Crystal & Symmetry & System & Method & Result \\
\hline
BaRa2Ac4Y2Te12 & C2/c & at 300 K & ML-r2SCAN+rVV10 & isotopically pure lattice thermal conductivity 1.0 W/m·K \\
SrHfSnPtS$_{7}$ & Cmc2$_{1}$ & - & ML-r2SCAN & Tr(κ$_{L}$)/3 of the isotopically pure material at 300 K (BTE, r2SCAN functional) 2.6 W/m·K \\
La2Te3 & R-3m & temperature: 300 & ML-r2SCAN+D4 & Tr(κ$_{L}$)/3 of the isotopically pure material at 300 K (BTE, r2SCAN functional) 2.4 W/m·K \\
LiHg2GaS4 & Pmn21 & - & ML-r2SCAN & Tr(κ$_{L}$)/3 of the isotopically pure material at 300 K (BTE, r2SCAN functional) 0.9 W/m·K \\
InGa$_{2}$As$_{3}$ & Cmc2$_{1}$ & temperature: 300 & ML-r2SCAN+rVV10 & Tr(κ$_{L}$)/3 of the isotopically pure material at 300 K (BTE, r2SCAN functional) 19 W/m·K \\
YO(ClO3) & Pcca & at 300 K & ML-r2SCAN+rVV10 & isotopically pure lattice thermal conductivity 4 W/m·K \\
Cs2KTlAs2 & Ibam & - & ML-r2SCAN+rVV10 & Tr(κ$_{L}$)/3 of the isotopically pure material at 300 K (BTE, r2SCAN functional) 0.6 W/m·K \\
Ba4Y6I4O11 & P21/c & at 300 K & ML-r2SCAN & isotopically pure lattice thermal conductivity 1.4 W/m·K \\